# Predictions of a model fitted to DFT for known or invented materials

Formula  Space group  System  Functional  Remark  Result
ZnP2O4  P21/c  F-on-O substitution  ML-r2SCAN+rVV10 with HSE06 band edges  further charges may be stable  (1+/0) thermodynamic transition level above the valence band edge 2.93 eV
MoPdB(150)  Cmcm  -  ML-r²SCAN  -  work function 4.82 eV
LaCuSnS3  Pnma  interstitial La diffusion, ion charge: 1, path: the easiest  ML-HSE06 on a learned potential's paths  -  barrier height for migration 1.39 eV
KNbO3/La0.5Bi0.5Al0.25Sc0.75O3, strained to CaTiO3 (001)  -  -  an ML model of a dielectric-dependent hybrid+SOC  this method failed a lab check  CBO (La0.5Bi0.5Al0.25Sc0.75O3 relative to KNbO3) 1.72 eV
Ru3Rh(100)  Amm2  -  ML-r²SCAN  -  surface energy 2.81 J/m2
W2(PO4)3  C2/c  neutral vacancy on the O sublattice, oxygen-rich environment  ML-r²SCAN  -  formation energy E_f 4.15 eV
Ca2Ta2O7(100) (Fd-3m)/Cu3NbS4(110) (P-43m) stack, lattice match 2  -  -  ML-r2SCAN+rVV10 with HSE06 band edges  -  VBO (Ca2Ta2O7 relative to Cu3NbS4) -0.60 eV
HfTa5N5  Cm  -  ML-r²SCAN  -  formation enthalpy -1.32 eV per atom